Estimates from a network trained on simulations for real and hypothetical materials (not first-principles results).

HfC on CdSe(0001) by ML-r2SCAN => interfacial energy per unit area (γ_int) 0.01 J/m^2
ScGe on O-terminated diamond(001) by ML-r2SCAN => interfacial energy per unit area (γ_int) -5.62 J/m^2
ScNi on c-BN(001) by ML-r2SCAN => interfacial energy per unit area (γ_int) 2.33 J/m^2
LaPb3 on 4H-SiC(000-1) by ML-r2SCAN => interfacial energy per unit area (γ_int) 1.54 J/m^2
Mo3Ga on CdTe(001) by ML-r2SCAN => interfacial energy per unit area (γ_int) 1.55 J/m^2
Fe2CuGe2 on GaAs(001) by ML-r2SCAN => interfacial energy per unit area (γ_int) 1.44 J/m^2
Pt2Ge on AlN(10-10) by ML-r2SCAN => interfacial energy per unit area (γ_int) 1.81 J/m^2
Ag3Sn on InP(110) by ML-r2SCAN => interfacial energy per unit area (γ_int) 0.62 J/m^2